A fitted model's guesses for possibly hypothetical materials.

cubic praseodymium(III) oxide (110) on hafnium oxide (110) [Pca2$_{1}$] was studied in ML-r²SCAN+rVV10 with HSE06 band edges (remark: 4f levels left out), where its VBM of Pr$_{2}$O$_{3}$ relative to HfO$_{2}$ equals -0.04 eV. rhombohedral yttrium oxyfluoride (0001) on tetragonal copper indium diselenide (101) was studied in ML-r²SCAN+rVV10 with HSE06 band edges, where its VBM of YOF relative to CuInSe$_{2}$ equals -2.41 eV. Within ML-r²SCAN+rVV10 with HSE06 band edges, orthorhombic calcium metaborate (001) on cubic barium fluoride (111), coincidence cell 2 is found to have a VBM of CaB$_{2}$O$_{4}$ relative to BaF$_{2}$ of 2.06 eV. Within ML-r²SCAN+rVV10 with HSE06 band edges, gallium selenide (0001) [P$\bar{6}$m2] on cubic lanthanum oxide (110) is found to have a VBM of GaSe relative to La$_{2}$O$_{3}$ of -0.02 eV. Within ML-r²SCAN+rVV10 with HSE06 band edges, tetragonal BaAu$_{2}$O$_{4}$(110) on orthorhombic LaAsTe(001) is found to have a VBM of BaAu$_{2}$O$_{4}$ relative to LaAsTe of -1.80 eV. Pnma BaCl2(001) on P21/c TaON(100) was studied in ML-r²SCAN+rVV10 with HSE06 band edges, where its VBM of BaCl$_{2}$ relative to TaON equals -0.54 eV. tetragonal hafnium oxide (100) on orthorhombic AlGaN$_{2}$(100) [wurtzite (11-20)] was studied in ML-r²SCAN+rVV10 with HSE06 band edges, where its VBM of HfO$_{2}$ relative to AlGaN$_{2}$ equals -1.79 eV. P63/mmc BN(0001) on I-42d CuInTe2(110) was studied in ML-r²SCAN+rVV10 with HSE06 band edges, where its VBM of BN relative to CuInTe$_{2}$ equals -1.87 eV. cubic calcium fluoride (111) on cubic strontium chloride (111) was studied in ML-r²SCAN+rVV10 with HSE06 band edges, where its VBM of CaF$_{2}$ relative to SrCl$_{2}$ equals -2.18 eV. Within ML-r²SCAN+rVV10 with HSE06 band edges, monoclinic neodymium diselenide (100) on rhombohedral NaErS$_{2}$(0001) (remark: 4f levels left out) is found to have a VBM of NdSe$_{2}$ relative to NaErS$_{2}$ of -0.50 eV. Within ML-r²SCAN+rVV10 with HSE06 band edges, orthorhombic neodymium gallate (001) on cubic barium oxide (100) (remark: 4f levels left out) is found to have a VBM of NdGaO$_{3}$ relative to BaO of -1.69 eV. tetragonal Zr$_{3}$GeO$_{8}$(101) on orthorhombic bismuth niobate (010) was studied in ML-r²SCAN+rVV10 with HSE06 band edges, where its VBM of Zr$_{3}$GeO$_{8}$ relative to BiNbO$_{4}$ equals -0.55 eV. rhombohedral KLaTe$_{2}$(11$\bar{2}$0) on tetragonal barium titanate (210), coincidence cell 2 was studied in ML-r²SCAN+rVV10 with HSE06 band edges, where its VBM of KLaTe$_{2}$ relative to BaTiO$_{3}$ equals 2.13 eV. orthorhombic cobalt sulfarsenide (120) on tetragonal Cu$_{2}$HgSiTe$_{4}$(001) was studied in ML-r²SCAN+rVV10 with HSE06 band edges, where its VBM of CoAsS relative to Cu$_{2}$HgSiTe$_{4}$ equals -0.68 eV. Within ML-r²SCAN+rVV10 with HSE06 band edges, orthorhombic lead(II) oxide (100) on orthorhombic distrontium silicide (100), coincidence cell 2 is found to have a VBM of PbO relative to Sr$_{2}$Si of -2.60 eV. cubic zinc sulfide (110) on tetragonal Mg$_{2}$NF(001) was studied in ML-r²SCAN+rVV10 with HSE06 band edges, where its VBM of ZnS relative to Mg$_{2}$NF equals -0.25 eV. Within ML-r²SCAN+rVV10 with HSE06 band edges, tetragonal AlInP$_{2}$(100) [zincblende (110)] on cubic SrN$_{2}$O$_{6}$(100), coincidence cell 2 is found to have a VBM of AlInP$_{2}$ relative to SrN$_{2}$O$_{6}$ of 4.14 eV. Within ML-r²SCAN+rVV10 with HSE06 band edges, orthorhombic phosphorus(010) on orthorhombic Bi$_{2}$MoO$_{6}$(120) is found to have a VBM of P relative to Bi$_{2}$MoO$_{6}$ of 2.66 eV. Within ML-r²SCAN+rVV10 with HSE06 band edges, rhombohedral antimony triiodide (10$\bar{1}$1) on monoclinic Cu$_{2}$SiSe$_{3}$(010) is found to have a VBM of SbI$_{3}$ relative to Cu$_{2}$SiSe$_{3}$ of -1.01 eV. Within ML-r²SCAN+rVV10 with HSE06 band edges, tetragonal tantalum borate (110) on monoclinic alumina(100) is found to have a VBM of TaBO$_{4}$ relative to Al$_{2}$O$_{3}$ of -1.45 eV. rhombohedral Ba$_{3}$P$_{2}$O$_{8}$(0001) on hexagonal SrCuAs(10$\bar{1}$0) was studied in ML-r²SCAN+rVV10 with HSE06 band edges, where its VBM of Ba$_{3}$P$_{2}$O$_{8}$ relative to SrCuAs equals -3.86 eV. Within ML-r²SCAN+rVV10 with HSE06 band edges, cubic strontium titanate (110) on tetragonal copper zinc germanium sulfide (110) is found to have a VBM of SrTiO$_{3}$ relative to Cu$_{2}$ZnGeS$_{4}$ of -1.93 eV. rhombohedral KNdS$_{2}$(10$\bar{1}$4) on monoclinic lanthanum disilicate (011) was studied in ML-r²SCAN+rVV10 with HSE06 band edges (remark: 4f levels left out), where its VBM of KNdS$_{2}$ relative to La$_{2}$Si$_{2}$O$_{7}$ equals 1.61 eV. Fm-3m KF(100) on P42/mnm SnO2(101) was studied in ML-r²SCAN+rVV10 with HSE06 band edges, where its VBM of KF relative to SnO$_{2}$ equals -1.77 eV.